Surrogate-model predictions

P63/mcm Zr5Si3(10-10) on P63/mmc Nb2GaC(0001) by ML-predicted r2SCAN+rVV10 -> work of separation 4.6 J/m²
Co(0001) on a SiO2(100) (rutile structure) substrate by ML-predicted r2SCAN+rVV10 (remark: this method failed a lab check: a work of adhesion's change between two substrates) -> work of separation 0.64 J/m²
CsCl-type PrCd(100)/rhombohedral PtTe(0001) by ML-predicted r2SCAN+rVV10 -> work of separation 1.94 J/m²
CrB-type TaB(001)/fcc Au(111) by ML-predicted r2SCAN+rVV10 -> work of separation 3.12 J/m²
cubic LaH2(110)/fcc Ag(111) by ML-predicted r2SCAN+rVV10 -> work of separation 1.34 J/m²
Pm-3n Mo3Ge(100) on Fm-3m PbSe(100) by ML-predicted r2SCAN+rVV10 (remark: this method failed a lab check: work of separation) -> work of separation 1.88 J/m²
Cu(111) on a GaN(11−20) (wurtzite type) substrate by ML-predicted r2SCAN+rVV10 (remark: this method failed its lab check) -> work of separation 1.77 J/m²
Pnma PtSi(011) on Fm-3m Au(100) by ML-predicted r2SCAN+rVV10 -> work of separation 2.47 J/m²
Pm-3n Nb3Te(100) on Fm-3m ScSe(100) by ML-predicted r2SCAN+rVV10 -> work of separation 1.76 J/m²
Cmcm BaPd(111) on R-3m CdCl2(0001) by ML-predicted r2SCAN+rVV10 (remark: this method failed a lab check: work of separation) -> work of separation 0.4 J/m²
hexagonal Ru(0001)/rhombohedral Ni3Se2(01-12) by ML-predicted r2SCAN+rVV10 -> work of separation 2.66 J/m²
tetragonal CuAu(101)/wurtz-stannite Cu2ZnSiS4(010) by ML-predicted r2SCAN+rVV10 (remark: this method failed a lab check: work of separation) -> work of separation 0.91 J/m²
hexagonal Re(10-10)/orthorhombic Ag2BaSnSe4(001) by ML-predicted r2SCAN+rVV10 (remark: this method failed a lab check: work of separation) -> work of separation 2.15 J/m²
Pnma LaFeO3(100) on Fm-3m Mg2Si(110) by ML-predicted r2SCAN+rVV10 -> work of separation 1.65 J/m²
orthorhombic SrRuO3(010)/orthorhombic SiS2(010) by ML-predicted r2SCAN+rVV10 (remark: this method failed a lab check: work of separation) -> work of separation 0.83 J/m²
orthorhombic Sc2Se3(001)/fluorite CaF2(110) by ML-predicted r2SCAN+rVV10 -> work of separation 0.83 J/m²